Zr$_3$Si$_2$Ni$_{12}$B$_3$Pd$_{12}$ (#35); ML-r²SCAN; shear modulus μ 66 GPa
β-In$_{0.25}$Ga$_{1.75}$O$_3$/β-AlGaO$_3$ on β-Al$_{0.25}$Ga$_{1.75}$O$_3$($\bar{2}$01); an ML model of a dielectric-dependent hybrid with spin–orbit coupling (remark: this method failed a lab check); valence band lineup (β-In$_{0.25}$Ga$_{1.75}$O$_3$ measured from β-AlGaO$_3$) 0.33 eV
In$_3$Tl$_2$LiF$_{12}$ (#14); ML-r²SCAN+rVV10; m$_h$* 8.4 m₀
Ga$_3$O$_5$Na (#1); ML-HSE; estimated band gap E$_g$ 4.11 eV